At the ML-HSE06 level, amorphous Ga–S (73 at.% Ga and 27 at.% S) (remark: a learned potential made the glass) shows an estimated gap without tail states of 2.10 eV. According to ML-HSE06, amorphous Ge–Si–Se (22 at.% Ge, 26 at.% Si and 52 at.% Se) (remark: a learned potential made the glass) has an estimated gap without tail states of 2.17 eV. At the ML-r²SCAN level, amorphous Ge62La29Sr9 oxynitride with 34% N (remark: a learned potential made the glass) shows an estimated gap with tail states of 2.90 eV. According to ML-HSE06, amorphous Ge–Si–Se (47 at.% Ge, 6 at.% Si and 47 at.% Se) (remark: a learned potential made the glass) has an estimated gap without tail states of 1.79 eV. According to ML-r²SCAN, amorphous Mg-Si-Ta-O-N (cation ratio Mg:Si:Ta = 65:29:6, N/(N+O) = 0.08) (remark: a learned potential made the glass) has an estimated gap with tail states of 3.60 eV. At the ML-HSE06 level, amorphous La-Si-O-N (cation ratio La:Si = 63:37, N/(N+O) = 0.4) (remark: a learned potential made the glass) shows an estimated gap with tail states of 3.70 eV. At the ML-HSE06 level, amorphous Ga–Sb–Te–Se (5 at.% Ga, 9 at.% Sb, 8 at.% Te and 78 at.% Se) (remark: a learned potential made the glass) shows an estimated gap without tail states of 1.64 eV. According to ML-r²SCAN, amorphous Y-Si-O-N (cation ratio Y:Si = 56:44, N/(N+O) = 0.33) (remark: a learned potential made the glass) has an estimated gap with tail states of 3.38 eV. At the ML-r2SCAN+D3 level, amorphous Ge30As19S29Se22 (remark: a learned potential made the glass) shows an estimated gap without tail states of 1.68 eV. According to ML-HSE06, amorphous Al82Si10Sc8 oxide (remark: a learned potential made the glass) has an estimated gap with tail states of 5.40 eV. At the ML-r²SCAN level, amorphous AlSiLaOx (Al:Si:La = 54:29:17) (remark: a learned potential made the glass) shows an estimated gap with tail states of 4.27 eV. At the ML-r²SCAN level, amorphous Si-La-Sc-O-N (cation ratio Si:La:Sc = 63:27:10, N/(N+O) = 0.39) (remark: a learned potential made the glass) shows an estimated gap with tail states of 3.19 eV. At the ML-HSE06 level, amorphous Ga–Ge–As–Sb (9 at.% Ga, 59 at.% Ge, 19 at.% As and 13 at.% Sb) (remark: a learned potential made the glass) shows an estimated gap without tail states of 1.53 eV. At the ML-r²SCAN level, amorphous SiTaYOx (Si:Ta:Y = 47:31:22) (remark: a learned potential made the glass) shows an estimated gap with tail states of 4.03 eV. At the ML-r²SCAN level, amorphous Al82Mg13As5 oxide (remark: a learned potential made the glass) shows an estimated gap with tail states of 3.81 eV. At the ML-r²SCAN level, amorphous MgSiAlTiOx (Mg:Si:Al:Ti = 46:24:21:9) (remark: a learned potential made the glass) shows an estimated gap with tail states of 3.51 eV.